Neural-network predictions for possibly hypothetical materials (not first-principles results).

We ran ML-r2SCAN+rVV10 on Ca2SnS3 [Immm] and found that its effective mass of holes in the c direction is 1.92 m0.
When IMgPuSn [#166] is calculated with ML-r2SCAN+rVV10, the effective mass of holes in the c direction is 14.0 m0.
We ran ML-r2SCAN+rVV10 on CeTe2Zn [#57] and found that its effective mass of holes in the c direction is 2.93 m0.
We ran ML-DFT-r2SCAN on Cu2O12S3 [#15] and found that its effective mass of holes in the c direction is 5.5 m0.
We ran ML-DFT-r2SCAN on CsInW2O8 [P212121] and found that its effective mass of holes in the c direction is 16.8 m0.
When Ti3OF11 [Pc] is calculated with ML-r2SCAN+U+rVV10, the effective mass of holes in the c direction is 13.8 m0.
When Ca2Cl5Cs3I2 [#139] is calculated with ML-r2SCAN+rVV10, the effective mass of holes in the c direction is 8.0 m0.
We ran ML-DFT-r2SCAN on Ba6CaO12Ra5 [#12] and found that its effective mass of holes in the c direction is 1.30 m0.
When Ag2AsF5O [#107] is calculated with ML-DFT-r2SCAN, the effective mass of holes in the c direction is 7.3 m0.
When ordered AgLi0.75Na0.25Cl2 [#166] is calculated with ML-r2SCAN+rVV10, the effective mass of holes in the c direction is 2.21 m0.
When ClF5Rh [#15] is calculated with ML-r2SCAN+U, the effective mass of holes in the c direction is 2.67 m0.
We ran ML-r2SCAN+rVV10 on BaSbTl [#156] and found that its effective mass of holes in the c direction is 0.30 m0.
When As7Mn7O47V9 [#147] is calculated with ML-r2SCAN+U, the effective mass of holes in the c direction is 11.9 m0.
When AlAs4CdGaSi [#17] is calculated with ML-DFT-r2SCAN, the effective mass of holes in the c direction is 0.52 m0.
We ran ML-DFT-r2SCAN on Ba4Cu2WMoO12 [P4/m] and found that its effective mass of holes in the c direction is 2.62 m0.
When BaHgF4 [Cmc21] is calculated with ML-DFT-r2SCAN, the effective mass of holes in the c direction is 4.2 m0.
When C7H6As2O2S [#33] is calculated with ML-r2SCAN+rVV10, the effective mass of holes in the c direction is 3.4 m0.
We ran ML-r2SCAN+rVV10 on BaInSb [#156] and found that its effective mass of holes in the c direction is 0.30 m0.
We ran ML-DFT-r2SCAN on AgCsF6Sn [#149] and found that its effective mass of holes in the c direction is 49 m0.
When GaF3 [P4/mbm] is calculated with ML-DFT-r2SCAN, the effective mass of holes in the c direction is 3.8 m0.
We ran ML-r2SCAN+rVV10 on SiC2N6H12F6 [C2/m] and found that its effective mass of holes in the c direction is 2.61 m0.
We ran ML-r2SCAN+rVV10 on HgCd2Te2S [Cmc21] and found that its effective mass of holes in the c direction is 1.36 m0.
When Mg6N2Te3 [#167] is calculated with ML-r2SCAN+rVV10, the effective mass of holes in the c direction is 0.40 m0.
We ran ML-DFT-r2SCAN on Ca10F2Ge3O24Te3 [#174] and found that its effective mass of holes in the c direction is 9.3 m0.
We ran ML-DFT-r2SCAN on AsO25V9 [#187] and found that its effective mass of holes in the c direction is 5.5 m0.
When BeCs2InS4 [#12] is calculated with ML-r2SCAN+rVV10, the effective mass of holes in the c direction is 2.83 m0.
When CrSiNbO6 [P42nm] is calculated with ML-r2SCAN+U, the effective mass of holes in the c direction is 10.3 m0.
We ran ML-DFT-r2SCAN on LiS2Sc [#164] and found that its effective mass of holes in the c direction is 1.42 m0.
We ran ML-r2SCAN+rVV10 on Ag2Cl15Ge2Sn2Tl [#2] and found that its effective mass of holes in the c direction is 4.2 m0.
When As2Ga2KO7Rb [#44] is calculated with ML-DFT-r2SCAN, the effective mass of holes in the c direction is 4.4 m0.
We ran ML-r2SCAN+U on LuO6TbTiV [#74] and found that its effective mass of holes in the c direction is 10.2 m0.